Machine-learning estimates, not calculations

With ML-estimated r2SCAN+rVV10, we obtain for an Y₂C (0001) [R3̄m]/Rh (111) [Fm3̄m] junction a work of separation of 4.2 J/m².
With ML-estimated r2SCAN+rVV10, we obtain for a Co (111) [Fm3̄m]/SrMg₂Bi₂ (101̄1) [P3̄m1] junction (remark: this method failed a lab check: work of separation) a work of separation of 1.49 J/m².
With ML-estimated r2SCAN+rVV10, we obtain for a RbO (011) [Immm]/InF₃ (011̄2) [R3̄c] junction a work of separation of 0.63 J/m².
Calculations on a Zr₃Te (110) [I4̄]/YSi₂ (101̄0) [P6/mmm] junction with ML-estimated r2SCAN+rVV10 yield a work of separation of 3.28 J/m².
With ML-estimated r2SCAN+rVV10, we obtain for Pnnm Ti2Se(110) on Im-3m Ta(110) a work of separation of 3.65 J/m².
With ML-estimated r2SCAN+rVV10, we obtain for P42/nmc Nb4O5(201) on P-3m1 HfTe2(0001) a work of separation of 0.72 J/m².
Calculations on a CuAl₂ (101) [I4/mcm]/Sc₂Si₂O₇ (010) [C2/m] junction with ML-estimated r2SCAN+rVV10 (remark: this method failed a lab check: work of separation) yield a work of separation of 1.28 J/m².
With ML-estimated r2SCAN+rVV10, we obtain for a RbIO₃ (112̄0) [R3m]/K₃AuO (110) [Pm3̄m] junction a work of separation of 0.42 J/m².
Calculations on a Ti₃Al (0001) [P6₃/mmc]/LaOF (001) [P4/nmm] junction with ML-estimated r2SCAN+rVV10 (remark: this method failed a lab check: work of separation) yield a work of separation of 1.46 J/m².
With ML-estimated r2SCAN+rVV10, we obtain for a LaZn (110) [Pm3̄m]/Pd₇Se₂ (101̄) [P2₁/c] junction a work of separation of 3.27 J/m².
Calculations on a HfB₂ (101̄1) [P6/mmm]/PrH₂ (110) [Fm3̄m] junction with ML-estimated r2SCAN+rVV10 yield a work of separation of 1.7 J/m².
Calculations on Pm-3m CsBr(110) on Ama2 Sr2SnS4(010) with ML-estimated r2SCAN+rVV10 yield a work of separation of 0.5 J/m².
With ML-estimated r2SCAN+rVV10, we obtain for a HgCdTe₂ (100) [P4̄m2] [zincblende (110)]/Sm₂O₂S (011̄1) [P3̄m1] junction a work of separation of 0.32 J/m².
With ML-estimated r2SCAN+rVV10, we obtain for an YRh₂ (110) [Fd3̄m]/YPt₂ (110) [Fd3̄m] junction a work of separation of 4.36 J/m².
Calculations on a Ti₂C (111) [Fd3̄m]/Ag (111) [Fm3̄m] junction with ML-estimated r2SCAN+rVV10 yield a work of separation of 3.29 J/m².
Calculations on a Ni₃S₂ (213̄1) [R32]/Na₃OCl (110) [Pm3̄m] junction with ML-estimated r2SCAN+rVV10 (remark: this method failed a lab check: work of separation) yield a work of separation of 0.54 J/m².
With ML-estimated r2SCAN+rVV10, we obtain for a Ti₃AlN (100) [Pm3̄m]/Li (110) [Im3̄m] junction a work of separation of 1.7 J/m².
With ML-estimated r2SCAN+rVV10, we obtain for a ZrS₃ (001) [P2₁/m]/BiO₂ (100) [C2/c] junction a work of separation of 0.21 J/m².
With ML-estimated r2SCAN+rVV10, we obtain for a ZnS (100) [F4̄3m]/MgGeN₂ (010) [Pna2₁] junction a work of separation of 1.7 J/m².
With ML-estimated r2SCAN+rVV10, we obtain for P63/mmc AlTi4N3(0001) on R-3c Cr2O3(01-12) (remark: this method failed a lab check: work of separation) a work of separation of 4.54 J/m².
Calculations on a NbAs₂ (001) [C2/m]/CrB (111) [Cmcm] junction with ML-estimated r2SCAN+rVV10 yield a work of separation of 3.41 J/m².
With ML-estimated r2SCAN+rVV10, we obtain for a ZrSi₂ (001) [Cmcm]/LaNbO₄ (010) [C2/c] junction (remark: this method failed a lab check: work of separation) a work of separation of 1.01 J/m².
With ML-estimated r2SCAN+rVV10, we obtain for an InBi (001) [P4/nmm]/AlAsO₄ (011̄2) [P3₁21] junction (remark: this method failed a lab check: work of separation) a work of separation of 0.75 J/m².
Calculations on a Nb₅Se₄ (110) [I4/m]/PrCd (100) [Pm3̄m] junction with ML-estimated r2SCAN+rVV10 yield a work of separation of 1.75 J/m².